Estimates from a network trained on simulations for known or invented materials:

* MgScCrSe₄ (Imma): ML-r²SCAN me* (DOS) 1.26 m_0
* KBe2AlF8 (R-3m): ML-r²SCAN me* (DOS) 0.63 m_0
* P₂SnS₄ (Pnma): ML-r2SCAN+rVV10 me* (DOS) 1.88 m_0
* K₂RaH₆ (Fm3̄m): ML-r²SCAN me* (DOS) 1.56 m_0
* GaSiHSe (Pm3̄m): ML-r2SCAN+rVV10 me* (DOS) 0.83 m_0
* Na2CuAs (Cmcm): ML-r²SCAN me* (DOS) 0.49 m_0
* AlVS₄ (C2): ML-r²SCAN me* (DOS) 3.5 m_0
* TlBiSi₂O₆ (C2/c): ML-r²SCAN me* (DOS) 1.67 m_0
* Hf₇W(P₂O₇)₈ (P1): ML-r²SCAN me* (DOS) 12.9 m_0
* C22H28MgN2O10 (P-1): ML-r2SCAN+rVV10 me* (DOS) 8.4 m_0
* H₂WCl₄F₂ (C2/m): ML-r2SCAN+U+rVV10 me* (DOS) 8.4 m_0
* Tl₂Y₂PaSe₆ (C2/m): ML-r2SCAN+rVV10 me* (DOS) 4.1 m_0
* Ba₃NiOs₂O₉ (P4/nbm): ML-r2SCAN+U me* (DOS) 6.0 m_0
* Y₈H₁₀Cu₂I₃NO₂ (P1̄): ML-r2SCAN+rVV10 me* (DOS) 2.37 m_0
* K₃P₁₁ (Pbcn): ML-r²SCAN me* (DOS) 2.67 m_0
* LiUHg2Te2S3 (C2/c): ML-r2SCAN+rVV10 me* (DOS) 4.8 m_0
* La2Cu2Ag2Se4S (P-1): ML-r²SCAN me* (DOS) 0.49 m_0
* Li₄PbIrO₆ (C2): ML-r2SCAN+U me* (DOS) 5.5 m_0
* Bi₂Pd₄O₁₁ (C2/m): ML-r²SCAN me* (DOS) 2.22 m_0
* C₁₃H₁₆O₃ (P2₁): ML-r2SCAN+rVV10 me* (DOS) 7.6 m_0
* C₆S₄At₄ (P1̄): ML-r2SCAN+rVV10 me* (DOS) 2.8 m_0
* CaBO2(OH) (P21/c): ML-r²SCAN me* (DOS) 0.58 m_0
* Mg₄Sb₂O (I4/mmm): ML-r²SCAN me* (DOS) 0.41 m_0
* RbCu₂ICl₂ (P2₁/m): ML-r2SCAN+rVV10 me* (DOS) 0.38 m_0
* Mg₃GaAlTe₄ (I4̄m2): ML-r2SCAN+rVV10 me* (DOS) 0.67 m_0
* K5Ta(CN)8 (I-4): ML-r²SCAN me* (DOS) 3.9 m_0
* Rb₂CaCeBr₈ (P2/m): ML-r2SCAN+rVV10 me* (DOS) 37 m_0
* Bi2Si4O11 (Cmcm): ML-r²SCAN me* (DOS) 2.06 m_0
* Ag₂WTe₄O₁₂ (C2/c): ML-r²SCAN me* (DOS) 4.9 m_0
* Ca₄Sb₄O₁₁F₂ (C2/c): ML-r²SCAN me* (DOS) 1.71 m_0
* Si₂P₂Se₆ (P2₁/c): ML-r2SCAN+rVV10 me* (DOS) 1.58 m_0
* ordered Rb₀.₅Cs₀.₅InI₂ (P2/m): ML-r2SCAN+rVV10 me* (DOS) 0.52 m_0